Surrogate-model predictions

## CoSi(110) [P213]/Ga2Se3(010) [Cc]
surrogate r²SCAN+rVV10 results
remark: this method failed a lab check: work of separation
work of separation: 0.9 J/m²

## Si(100) [Fd-3m]/LaGaO3(100) [Pnma]
surrogate r²SCAN+rVV10 results
work of separation: 2.3 J/m²

## Ti(10-11) [P63/mmc]/Pd3Sn(110) [Pm-3m]
surrogate r²SCAN+rVV10 results
work of separation: 4.5 J/m²

## Na(110) coating on Sr-terminated orthorhombic perovskite-structured SrHfO3(010)
surrogate r²SCAN+rVV10 results
remark: this method failed a lab check: a work of adhesion's change between two substrates
work of separation: 0.5 J/m²

## Fe3Al2Si4(001) [Cmcm]/TaRu(110) [P4/mmm]
surrogate r²SCAN+rVV10 results
work of separation: 4.4 J/m²

## LiTl(110) [Pm-3m]/CdP2(010) [Pna21]
surrogate r²SCAN+rVV10 results
remark: this method failed a lab check: work of separation
work of separation: 1 J/m²

## Y3Ge5(010) [Fdd2]/TiRe(110) [Pm-3m]
surrogate r²SCAN+rVV10 results
work of separation: 3.3 J/m²

## TiSi2(111) [Fddd]/CsPbF3(100) [Pm-3m]
surrogate r²SCAN+rVV10 results
remark: this method failed a lab check: work of separation
work of separation: 0.7 J/m²

## Sn(100) coating on FeSi-structured CoSi(001)
surrogate r²SCAN+rVV10 results
remark: this method has passed no lab check, and failed one on pairs that react
work of separation: 1.8 J/m²

## Hf5Al3N(10-11) [P63/mcm]/CuAl2(211) [I4/mcm]
surrogate r²SCAN+rVV10 results
work of separation: 3.1 J/m²

## Al(111) coating on TiAl-terminated antiperovskite-structured Ti3AlN(111)
surrogate r²SCAN+rVV10 results
remark: this method has passed no lab check, and failed one on pairs that react
work of separation: 3.2 J/m²

## ZrS(001) [P4/nmm]/Mo3Al2C(100) [P4132]
surrogate r²SCAN+rVV10 results
work of separation: 1.7 J/m²

## Sb2Te(0001) [P-3m1]/BaF2(111) [Fm-3m]
surrogate r²SCAN+rVV10 results
remark: this method failed a lab check: work of separation
work of separation: 0.3 J/m²

## Pt(110) [Fm-3m]/Nb3Au(110) [Pm-3n]
surrogate r²SCAN+rVV10 results
work of separation: 5.9 J/m²

## Pm-3m LaPd3(100) on P63/mcm Zr5Al3C(10-10)
surrogate r²SCAN+rVV10 results
work of separation: 3.9 J/m²

## VIr3(110) [Pm-3m]/Ca3WO6(010) [P21/c]
surrogate r²SCAN+rVV10 results
remark: this method failed a lab check: work of separation
work of separation: 2.6 J/m²